ML-RPBE predicts that an ordered MoAs1.5P0.5(20-1) slab (space group Cm) has a RPBE-calculated nitrogen adsorption energy ΔE_N* of 0.6 eV.

ML-r2SCAN meta-GGA gives AsCo4Ge3 (space group P-1) an enthalpy of formation of -0.1 eV per atom.

ML-r²SCAN+rVV10 with HSE06 band edges predicts that a film of hexagonal BaAgP(0001) on cubic GeTe(111) has an E_v(film) - E_v(substrate) of 0.2 eV.

ML-r2SCAN meta-GGA gives a Br5Cs2HNaTb(11-20) slab (space group P3m1) a surface energy σ of 0.2 J/m2.

ML-r²SCAN+rVV10 predicts that Be4CaO7Sn (space group P63mc) (at 300 K) has a k_L (no isotope scattering) of 12 W m-1 K-1.

ML-r2SCAN meta-GGA gives a neutral Ag vacancy in AgAlMg2Te4 (space group I-42m) (Ag-rich) a formation energy E_f of 1.1 eV.

ML-r²SCAN+D3 predicts that amorphous Ge25As10Si13Te43Se9 (remark: a learned potential made the glass) has a formation energy per atom (ΔE_f) of 0.0 eV per atom.

ML-r2SCAN meta-GGA predicts that TmPtP (space group P-6m2) has a bulk modulus of 145 GPa.

ML-r²SCAN+U predicts that Sr3Cr2MoO9 (space group P-3m1) has a G-modulus of 107 GPa.

an ML model of a dielectric-dependent hybrid + SOC gives NaNb0.75Ta0.25O3/KNb0.75Ta0.25O3, pseudomorphic on SrTiO3(001) (remark: this method failed a lab check) an E_v(first layer) - E_v(second layer) of -0.1 eV.

ML-r²SCAN+rVV10 predicts that amorphous GeSbTe (atomic ratio Ge:Sb:Te = 42:9:49) (remark: a learned potential made the glass) has a formation energy per atom (E_form) of 0.1 eV per atom.

ML-HSE06 + SOC predicts that Ge0.71875Si0.28125/Si0.1875Ge0.71875Sn0.09375, pseudomorphic on Ge0.9Sn0.1(001) (remark: this method failed a lab check) has an E_c(second layer) - E_c(first layer) of 0.2 eV.

ML-r²SCAN with HSE06 band edges predicts that a F vacancy in F6Fr2Zn (space group Fm-3m) (in the growth that favours it most) (remark: further charges may be stable) has a ΔH_f (E_F = E_VBM + E_g/2) of 0.4 eV.

ML-r²SCAN with HSE06 band edges predicts that BePd on F-terminated diamond(110) (remark: this method failed a lab check) has a barrier height Φ_Bn of 0.7 eV.

ML-r²SCAN with HSE06 band edges gives a TiTe contact to 4H-SiC(0001) (remark: this method failed a lab check) a barrier height Φ_Bn of 0.8 eV.

ML-r2SCAN meta-GGA gives Cd4Mg2S9 (space group P63mc) an electronic part of the relative permittivity at the r²SCAN level of 6.2.

ML-r²SCAN+rVV10 predicts that Ge26H22Br2F2O4 (space group P-1) has an estimated E_g of 1.0 eV.

ML-r²SCAN+rVV10 gives amorphous AsSbTe (atomic ratio As:Sb:Te = 32:26:42) (remark: a learned potential made the glass) a formation energy per atom (E_form) of 0.1 eV per atom.

ML-HSE06 hybrid DFT gives Rb3As2PO9 (space group P3) an estimated E_g of 5.6 eV.

ML-rev-vdW-DF2 predicts that Li2S3Ti (space group C2/m) has an enthalpy of formation of -1.5 eV per atom.

ML-r²SCAN+rVV10 gives Tl(0001) on Nb2O5(111) (B-type pentoxide structure) (remark: this method failed a lab check) a separation work of 0.5 J/m2.

ML-r2SCAN meta-GGA gives amorphous FeCoZrW (atomic ratio Fe:Co:Zr:W = 41:40:10:9) (remark: a learned potential made the glass) a volumetric mass density of 9.3 g/cm3.

ML-vdW-DF-cx predicts that Zn4Au5 (space group I4/mmm) has an estimated E_g of 0.0 eV.

ML-r²SCAN+rVV10 with HSE06 band edges gives Rh(111) on Y2O3(110) (bixbyite structure) a barrier height Φ_Bn of 2.7 eV.